Learned estimates of DFT results for known or invented materials (not calculations)

TeMgSe4 in C2/m; ML-r²SCAN+rVV10; predicted VBM–CBM gap 0.0 eV